a Mg3W/a-ZrO2 stack, with 7 interfacial O atoms per nm² was studied in ML-r2SCAN (remark: a learned potential made the glass), where its work of separation with slabs frozen at the interface geometry equals 3.26 J m⁻².